Estimates, from a fitted model

Using Al(ZnB)$_{2}$? Its ML-estimated electrical resistivity is 11.2 μΩ cm.
-- ML-estimated specific resistance of TbFe2P2 is 90 μΩ cm
Typical value at room temperature, ML-estimated electrical resistivity ρ of AgCu$_{4}$S$_{3}$: 360 μΩ-cm
"Zr$_{2}$InS","ML-estimated electrical resistivity","63 μΩ cm"